Provenance: each value below was estimated by a machine-learned model emulating the named method, and none was calculated or measured. Some random noise has been added.

What does surrogate HSE06 hybrid DFT give for the pair binding energy (neutral defects, isolated defects minus complex) of Fe on Si's site next to interstitial Zn in zinc-blende SiGe (F-43m, an ordered alloy)? about 2.12 eV.
Here the work of separation after relaxation for TiN(001)/CaF₂(110) (fluorite type) with 8.4 atoms/nm² of chlorine between film and substrate (remark: this method failed a lab check: a work of adhesion's change between two substrates) is given by surrogate r2SCAN+rVV10 as 0.8 J m-2.
Based on surrogate HSE06 hybrid DFT, the binding energy (positive if they attract) (between neutral defects) for interstitial Cu next to interstitial Sc in β-Ga2O3 (C2/m) is estimated at -0.8 eV.
Within surrogate r2SCAN meta-GGA, the segregation energy (minimum dopant energy over interface sites minus its energy within the semiconductor) for one tellurium atom in place of a host Si atom at the interface of Si(001) with an overlayer of a-Al₂O₃ (remark: an idealized interface; a learned potential made the glass) comes to -2.4 eV.
The short answer is that the surrogate r2SCAN meta-GGA interface segregation energy (lowest-energy interface site minus semiconductor bulk site) for nitrogen on a host lattice site at the interface that Ge(001) forms with Mo₃Si (remark: an idealized interface) is -2.06 eV.
The surrogate HSE06 hybrid DFT value of the binding energy (positive if they attract) (between neutral defects) for the titanium–tungsten complex (Ti_i–W_Al) in 2H-aluminum nitride is 0.9 eV.
Based on surrogate r2SCAN+rVV10, the relaxed separation work (lower of the values for leaving the impurity on the film or on the substrate) for the Sb(0001)/TaN-terminated Ta₂N(-12-11) (ε-Fe2N type) boundary decorated with 0.86 ML of oxygen (remark: this method has passed no lab check, and failed one on pairs that react) is estimated at 0.74 J m-2.
Result for the Ta-vacancy pair (Taᵢ–V(Ga)) in zincblende gallium(III) antimonide (F4̄3m), surrogate HSE06 hybrid DFT level, binding energy (positive if they attract) (between neutral defects): 2.1 eV.
For a single hafnium interstitial at the boundary between Si(111) and a film of Hf₃Si₂ (remark: an idealized interface), surrogate r2SCAN meta-GGA gives the minimum segregation energy (interface minus semiconductor interior, at the most favourable site) as about -2.4 eV.
